{"formula": "AlB", "sg": "Pnma, orthorhombic", "xc": "ML-r²SCAN+rVV10", "predicted band-gap energy [eV]": 0.0}
{"formula": "ZrV2Se6", "sg": "C2/m", "xc": "ML-r²SCAN+rVV10", "predicted band-gap energy [eV]": 0.0}
{"formula": "Cu7O9S7Sb7Sr", "sg": "P4/nmm, tetragonal", "xc": "ML-r2SCAN", "predicted band-gap energy [eV]": 0.3}
{"formula": "Zr5Pd", "sg": "P4/mmm", "xc": "ML-r2SCAN", "predicted band-gap energy [eV]": 0.0}